Values estimated by a neural network for known or invented materials (not first-principles results):

[ML-HSE06, on the structure from r²SCAN+U] Li4Mg3PbP4O16 [Pm]: high-frequency dielectric constant = 2.80
[ML-HSE06] C7H15NO4 [P21]: high-frequency dielectric constant = 2.35
[ML-HSE06] zinc aluminum selenide (ZnAl2Se4) [R-3m]: high-frequency dielectric constant = 5.82
[ML-HSE06] MgY2SrO5 [Cm]: high-frequency dielectric constant = 3.59
[ML-HSE06] AlCuF5 [C2/c]: high-frequency dielectric constant = 2.10
[ML-r2SCAN] Rh5Ga3O12 [P1]: high-frequency dielectric constant = 7.51
[ML-r2SCAN] Zr3Ca4Si4O18 [P-42m]: r2SCAN electronic dielectric constant = 3.34
[ML-HSE06] Sr4GeMo5O13 [P213]: high-frequency dielectric constant = 5.08
[ML-HSE06] ordered CdSe0.75S0.25 [P-43m]: high-frequency dielectric constant = 5.86
[ML-r2SCAN] ScAg3F6 [P21/c]: r2SCAN electronic dielectric constant = 2.92
[ML-HSE06] Tl6AgHg9Bi3Te5S6 [P3m1]: high-frequency dielectric constant = 13.0
[ML-r2SCAN] Ta16Al7ScO48 [Fmmm]: r2SCAN electronic dielectric constant = 6.14
[ML-r²SCAN and HSE06] Mo3Mg6S8O4 [C2]: high-frequency dielectric constant = 6.52
[ML-PBEsol+U] GaNaFr2F6 [R-3m]: high-frequency dielectric constant = 2.42
[ML-HSE06] VCd2O4 [P4122]: high-frequency dielectric constant = 4.79
[ML-r2SCAN] SnZrF6 [R-3]: r2SCAN electronic dielectric constant = 2.64
[ML-r²SCANh] GePoO4 [P2/c]: high-frequency dielectric constant = 5.29
[ML-HSE06] Sr3Rb3IO8 [R-3]: high-frequency dielectric constant = 2.88
[ML-r²SCAN+U and HSE06] orthorhombic perovskite potassium trifluoromanganate [Pnma]: high-frequency dielectric constant = 2.14
[ML-r²SCANh] BeGeAs2 [P41212]: high-frequency dielectric constant = 10.9
[ML-r²SCAN and r²SCAN+rVV10] arsenic anhydride (As2O5) [Pmmn]: high-frequency dielectric constant = 3.45
[ML-r2SCAN] Mo2OS3 [Cm]: r2SCAN electronic dielectric constant = 10.8
[ML-r2SCAN] Lu2Ti2O7 [P-1]: r2SCAN electronic dielectric constant = 4.54
[ML-B3LYP] Pt3PbO7 [R-3]: high-frequency dielectric constant = 6.22
[ML-r2SCAN] MoSr3O6 [P-3m1]: high-frequency dielectric constant = 4.07
[ML-r2SCAN] Zn2CdSe3 [Imm2]: r2SCAN electronic dielectric constant = 6.46
[ML-r2SCAN] aluminium antimonate (AlSbO4) [I41md]: high-frequency dielectric constant = 3.71
[ML-r2SCAN] phosphorus(V) sulfide (P2S5) [P212121]: high-frequency dielectric constant = 4.39
[ML-r2SCAN] In4H4I3NCl2 [Cm]: r2SCAN electronic dielectric constant = 5.89
[ML-r²SCAN and r²SCAN+rVV10] Ag2Ga2ScCsS6 [P3]: high-frequency dielectric constant = 5.53
[ML-HSE06] CuMgO2 [Cmcm]: high-frequency dielectric constant = 4.12
[ML-r2SCAN] Ba2Ca4O9 [P-3c1]: high-frequency dielectric constant = 3.47